Formula & Space group & Case & Theory & Defect formation energy [eV] \\
\hline
orthorhombic Tm3AlC4 & Immm & neutral thulium vacancy, Tm-rich & ML-r2SCAN & 4.01 \\
cubic Pb2MnWO6 & Fm-3m & neutral tungsten vacancy, W-rich & ML-r²SCAN+U & 6.79 \\
rhombohedral Sc3Ti6Ir4Ru2 & R3m & neutral scandium vacancy, Sc-rich & ML-r2SCAN & 2.31 \\
monoclinic GeTa2S6 & C2/c & neutral sulfur vacancy, S-rich & ML-r2SCAN & 1.96 \\
La6Sr2Mg & C2/m & neutral La vacancy, La-rich & ML-r2SCAN & 1.12 \\
hexagonal Mg4P6N12Te & P63mc & neutral nitrogen vacancy, N-rich & ML-r2SCAN & 3.38 \\
CaTi(PO4)2 & C2/m & neutral O vacancy, O-rich & ML-r²SCANh & 4.32 \\
monoclinic SrCF5 & C2/c & neutral strontium vacancy, Sr-rich & ML-r²SCAN+U & 13.68 \\
AlIrSe3 & R3m & neutral Se vacancy, Se-rich & ML-r2SCAN & 2.68 \\
trigonal Ga9Mg3O2 & P-3m1 & neutral gallium vacancy, Ga-rich & ML-r2SCAN & 0.03 \\
tetragonal HfB4 & P4/mbm & neutral hafnium vacancy, Hf-rich & ML-r2SCAN & 2.41 \\
tetragonal BaCu4S4 & I4/m & neutral copper vacancy, Cu-rich & ML-r2SCAN & 0.85 \\